Machine-learning estimates, not calculations

1. Fm-3m Mg2Ge(110) on Cc Cu2GeS3(010): ML-estimated r2SCAN+rVV10 work of separation 1.12 J/m²
2. Au(110) [Fm3̄m]/BaTiO₃(210) [P4mm]: ML-estimated r2SCAN+rVV10 (remark: this method failed a lab check: work of separation) work of separation 1.12 J/m²